These calculated values have been blurred a little, so none is exact

At the approximate r2SCAN level, Pd migration by the interstitial mechanism in HfO2 in Pca21 (polar orthorhombic, charge +2) shows a [0 0 1] migration barrier of 2.02 eV.
According to approximate HSE06, a pair made of the hydrogen interstitial and the carbon interstitial in elemental silicon (Si) has an association energy (positive if bound) for neutral defects of 2.75 eV.
According to approximate HSE06, a pair made of the oxygen self-interstitial and indium substituting for gallium in beta-gallium sesquioxide has an association energy (positive if bound) for (In_Ga–O_i)^2- from In_Ga^0 + O_i^2- of 0.39 eV.
At the approximate HSE06 level, N on C's site next to a vacancy of C in 4H-SiC in P63mc shows a (2+/1+) CTL above the VBM of 1.52 eV.
At the approximate HSE06 level, a pair made of the fluorine interstitial and carbon substituting for nitrogen in gallium mononitride (GaN) (remark: C_N–F_i(+1) can rearrange into a lower defect; the host may rearrange around C_N–F_i(+1); C_N–F_i can rearrange into a lower defect; F_i can rearrange into a lower defect) shows an association energy (positive if bound) for (C_N–F_i)^1+ from C_N^0 + F_i^1+ of 2.63 eV.
According to approximate r2SCAN, Pd migration by the interstitial mechanism in TiO2 in P42/mnm (rutile, charge +2) has a [0 0 1] migration barrier of 0.56 eV.
According to approximate HSE06, a pair made of germanium substituting for zirconium and gallium substituting for zirconium in monoclinic zirconium(IV) oxide in P2_1/c, No. 14 (remark: the host may rearrange around Ga_Zr–Ge_Zr(+2); the host may rearrange around Ga_Zr(+1)) has an association energy (positive if bound) for (Ga_Zr–Ge_Zr)^2+ from Ga_Zr^1+ + Ge_Zr^1+ of 0.74 eV.
At the approximate HSE06 level, Sc on Hf's site next to a vacancy of O in HfZrO4 in Pc (an ordered alloy) shows a (1+/0) CTL above the VBM of 3.72 eV.
According to approximate HSE06, a pair made of silicon substituting for germanium and nitrogen substituting for oxygen in alpha-quartz germanium(IV) oxide has an association energy (positive if bound) for (N_O–Si_Ge)^1- from N_O^1- + Si_Ge^0 of -0.2 eV.
According to approximate HSE06, a pair made of hafnium substituting for aluminum and gallium substituting for aluminum in θ-aluminum(III) oxide in C2/m, No. 12 has an association energy (positive if bound) for Fermi level at the conduction band minimum of 0.52 eV.
At the approximate HSE06 level, a pair made of the oxygen interstitial and a phosphorus substitutional in germanium (Ge) shows an association energy (positive if bound) for neutral defects of 0.49 eV.
At the approximate HSE06 level, a pair made of an aluminum vacancy and gallium substituting for aluminum in aluminium nitride (AlN) (remark: Ga_Al–v_Al can rearrange into a lower defect; v_Al can rearrange into a lower defect) shows an association energy (positive if bound) for (Ga_Al–V_Al)^2- from Ga_Al^0 + V_Al^2- of -0.33 eV.